Estimates, from a fitted model

For each compound: ML-estimated refractive index n; ML-estimated enthalpy of formation ΔH_f [eV per atom]; ML-estimated bandgap [eV]
K2Li2MnO11Se3: 1.65 -1.6 3.43
Br2O6Sr: 1.69 -0.8 5.31
Cu3N2O6: 1.97 -0.37 2.45
Pd(AuF4)F: 1.81 -1.3 2.02
Ga3S6Sm: 2.48 -1.3 2.65
Sc0.08Fe1.92O3: 2.72 -1.8 2.15
Si0.9Ge0.1O2: 1.57 -3.0 7.74
Mg2DyNbO6: 2.02 -3.3 4.18